Surrogate-model predictions

At the ML-estimated r2SCAN+rVV10 level, a hexagonal Ti5Si3(10-11)/orthorhombic PtSi(101) stack shows a work of separation of 3.7 J/m².